Rough figures, taken from calculations and perturbed at random

Formula	Symmetry	System	Method	Remark	Result
rutile titania	P42/mnm	F hopping between interstitial positions, -1 charge state	approximate r2SCAN	In r2SCAN a form with the displaced host atom further from the guest, or the host further rearranged, lies up to 0.2 eV below the lowest compact form	barrier to migration in the [0 0 1] direction 0.42 eV
rutile stannic oxide	P42/mnm	vacancy-assisted diffusion of substitutional Sr on Sn sites, -6 charge state	approximate r2SCAN	The guest and the vacancy have formal charges of one sign, so they may repel, and be kept together only by the definition	3D migration barrier 2.38 eV
garnet Y3Al5O12	Ia-3d	C hopping between interstitial positions, -2 charge state	approximate HSE06	-	3D migration barrier 1.5 eV